Read every value below as a machine-learned estimate of what the stated method would give, not as a calculation or measurement. Some random noise has been added.

ML-predicted r²SCAN | NiAl (110)/YB2 (10-11) with H at 11.6 atoms per nm² between film and substrate (remark: not checked against measurements) | film-substrate work of separation (including relaxation, with the impurity remaining on the surface where it is more stable) | about 0.92 J/m²
This section concerns the Au (111)/TaSi2 (11-21) stack with 1.1e15 C atoms per square centimetre between the layers (remark: this method has passed no lab check, and failed one on pairs that react), whose relaxed separation energy per unit area in ML-predicted r²SCAN+rVV10 is 1.0 J/m².
The ML-predicted r²SCAN+rVV10 number for the relaxed interfacial work of separation of B-terminated Mo2B (001) coated with Cd (0001), with 9.8e14 atoms/cm² of H at the boundary (remark: this method has passed no lab check, and failed one on pairs that react) is 0.94 J/m².
For the In (101)/Sr-terminated SrMoO3 (001) interface with F at 10.2 atoms per nm² (remark: this method has passed no lab check, and failed one on pairs that react), we find the ML-predicted r²SCAN+rVV10 work of adhesion (energy per area to part the interface into relaxed surfaces, leaving the impurity where the energy is lower) to be 0.83 J/m².
Note that the ML-predicted r²SCAN+rVV10 interfacial work of separation for Ir (001) on ZrO2-terminated BaZrO3 (001) with Al at a coverage of 0.89 ML where the two meet (remark: this method failed a lab check: a work of adhesion's change between two substrates) is about 2.06 J/m².
Estimated relaxed interfacial work of separation for Au (111)/TaSi2 (10-11) with 5.4e14 atoms/cm² of Cl between film and substrate (remark: not checked against measurements) (ML-predicted r²SCAN): about 0.09 J/m².
The ML-predicted r²SCAN+rVV10 value of the work of separation (relaxed, with the impurity staying on whichever surface gives the lower energy) for Cu (111) on B-terminated NbB2 (0001) with 12.0 atoms/nm² of S where the two meet (remark: this method has passed no lab check, and failed one on pairs that react) is 0.76 J/m².
ML-predicted r²SCAN+rVV10 predicts the impurity-modified work of separation for Ru (0001)/tetragonal zirconia-type HfO2 (001) with Si at 0.17 monolayer coverage between film and substrate (remark: this method failed a lab check: a work of adhesion's change between two substrates) to be 1.3 J/m².
In this work, the relaxed separation work for RuAl (110) in contact with W-terminated WC (0001) across an interface containing an amount of N equivalent to 0.71 ML (remark: this method has passed no lab check, and failed one on pairs that react) at the ML-predicted r²SCAN+rVV10 level is about 2.73 J/m².
The entry for a layer of V (110) on a substrate of NiSi2 (110) with 4.9 atoms of N per square nanometre sandwiched between them (remark: this method has passed no lab check, and failed one on pairs that react) records the ML-predicted r²SCAN+rVV10 separation energy per unit area (after relaxation, impurity kept on the side that minimizes the energy) as about 3.13 J/m².
